Estimates for ideal, clean interfaces

cubic HfW2 (100) covered by hexagonal Nb5N6 (10-10) by ML-predicted r2SCAN+rVV10 -> work of separation 4.9 J m⁻²
Pm-3m BaNbO3(111) on I4/mmm Pa(101) by ML-predicted r2SCAN+rVV10 -> work of separation 3.13 J m⁻²
tetragonal FePt (101) covered by monoclinic CoGe (110) by ML-predicted r2SCAN+rVV10 -> work of separation 3.25 J m⁻²
cubic Ag2O (100) covered by cubic SrSe (100) by ML-predicted r2SCAN+rVV10 -> work of separation 1.33 J m⁻²
tetragonal Ba2ZnN2 (110) covered by tetragonal CrO2 (100) by ML-predicted r2SCAN+rVV10 (remark: this method failed a lab check: work of separation) -> work of separation 1.33 J m⁻²
AlB2-type YSi2 (10-11) covered by hexagonal LiPd (0001) by ML-predicted r2SCAN+rVV10 -> work of separation 2.73 J m⁻²
bcc V (100) covered by anti-ThCr2Si2-type Gd2BiO2 (103) by ML-predicted r2SCAN+rVV10 -> work of separation 2.63 J m⁻²
cubic NaCl (110) covered by monoclinic Al2O3 (100) by ML-predicted r2SCAN+rVV10 -> work of separation 0.5 J m⁻²
Fd-3m LaNi2(111) on Fm-3m Ag(111) by ML-predicted r2SCAN+rVV10 -> work of separation 2.07 J m⁻²
cubic V3Si (111) covered by L12 CuAu3 (111) by ML-predicted r2SCAN+rVV10 -> work of separation 3.52 J m⁻²
tetragonal SrHBr (001) covered by tetragonal CdZnTe2 (100) [zincblende (110)] by ML-predicted r2SCAN+rVV10 -> work of separation 0.25 J m⁻²
cubic MnO (100) covered by zinc-blende ZnTe (110) by ML-predicted r2SCAN+rVV10 -> work of separation 0.42 J m⁻²